Machine-learned estimates follow: all values approximate what the named method would give, and none is a calculation or measurement. Some random noise has been added.

According to estimated HSE06 hybrid DFT, the defect-defect binding energy for the Ta adatom with an added Hf atom on top of the layer as its nearest neighbour in MoS2 monolayer (remark: all defects neutral) equals 2.3 eV.
The estimated HSE06 hybrid DFT data give the interstitial trapping energy (energy before capture minus energy after, neutral charge states throughout) for the defect in diamond-cubic Ge (Fd-3m) made by adding the Co_i defect to a complex of one vacancy and one Mg on adjoining lattice sites as about 1.9 eV.
The estimated r2SCAN meta-GGA prediction for the best-site segregation energy of Te at a site normally held by Si sitting between the Mg film and the SiGe (110) surface (remark: an idealized interface) is about -2.36 eV.
Question: For an extra Zn atom between lattice sites at the buried interface of Yb-covered Si (111) (remark: an idealized interface), what is the interface segregation energy (referenced to the dopant inside the semiconductor, negative if the best interface site attracts it) in estimated r2SCAN meta-GGA? Answer: -3.31 eV.
For a complex of a Ru substitutional and the Fe interstitial (Ru(Ge)–Fe(i)) in Ge (germanium), we find the estimated HSE06 hybrid DFT binding energy (positive if they attract) (between neutral defects) to be 1.2 eV.
The short answer is that the estimated HSE06 hybrid DFT overall cluster binding energy (all species neutral, positive when more stable than the fully separated parts) for the Bi2SbV cluster in Si-I is 5.26 eV.
In the case of the dopant-decorated vacancy Al3NV in α-Ge (remark: all defects neutral), the total vacancy-dopant binding energy from estimated HSE06 hybrid DFT is 3.1 eV.
The short answer is that the estimated HSE06 hybrid DFT binding energy (positive if they attract) (between neutral defects) for a defect pair of substitutional vanadium on the Si site and the F interstitial in zinc blende Si$_{0.5}$Ge$_{0.5}$ (ordered alloy) is 2.37 eV.
With the estimated HSE06 hybrid DFT functional, the association energy (positive means attraction) for neutral defects for the (Sb_Al + Auᵢ) complex in AlAs works out to 1.54 eV.
The short answer is that the estimated HSE06 hybrid DFT Eb (neutral pair from neutral constituents, positive means attraction) for silicon-site yttrium neighboring germanium-site iron (Y_Si–Fe_Ge) in zinc-blende SiGe (ordered mixed crystal) is 2.11 eV.
In the estimated HSE06 hybrid DFT description of a B–Sc defect pair (B_Si–Sc_i) in zinc blende Si0.5Ge0.5 (an ordered alloy), the binding energy of the complex for neutral defects (positive = bound) is 1.5 eV.
We report the estimated HSE06 hybrid DFT interstitial binding energy (relative to the existing neutral cluster and a distant neutral interstitial, positive if bound) for α-Ge containing one Pd atom in an interstitial position attached to a cluster of two Bi substituted next to a vacancy as 1.71 eV.
The estimated HSE06 hybrid DFT pairing energy (positive = bound) for neutral pair from neutral constituents for interstitial Co next to interstitial Na in wurtzite ZnO (P63mc) is 1.0 eV.
Estimated r2SCAN meta-GGA predicts the relaxed work of separation (impurity left on the energetically preferred surface) for a layer of Cu (111) on a substrate of B-terminated rhenium diboride-structured ReB2 (0001) with 7.9 Ti atoms per square nanometre sandwiched between them (remark: not checked against measurements) to be about 2.7 J/m².
For Sr-terminated orthorhombic perovskite-structured SrSnO3 (010) covered first with 11.3 atoms of F per square nanometre and then with Ru (0001) (remark: this method failed a lab check: a work of adhesion's change between two substrates), the relaxed film-substrate work of separation at the estimated r2SCAN+rVV10 level of theory is 1.0 J/m².
